Neural-network predictions (not calculations)

amorphous Ti0.8Ba0.2O1.8 on Si; ML-r2SCAN with hybrid band edges (remark: a learned potential made the glass; this method failed a lab check); conduction band offset of the insulator with respect to the semiconductor: 0.48 eV
a-Ti$_{0.6}$Hf$_{0.4}$O$_{1.71}$N$_{0.19}$ on a ML MoTe$_2$ substrate; ML-r2SCAN with hybrid band edges (remark: a learned potential made the glass; this method failed a lab check); conduction band offset of the insulator with respect to the semiconductor: 0.34 eV
a-Si$_3$Er$_4$ on a 4H-SiC substrate; ML-r2SCAN with hybrid band edges (remark: a learned potential made the glass; this method failed a lab check; 4f levels left out); conduction band offset of the insulator with respect to the semiconductor: -0.01 eV
amorphous Al0.8Nd0.2O1.5 on monolayer WSe2; ML-r2SCAN with hybrid band edges (remark: a learned potential made the glass; this method failed a lab check; 4f levels left out); conduction band offset of the insulator with respect to the semiconductor: 1.86 eV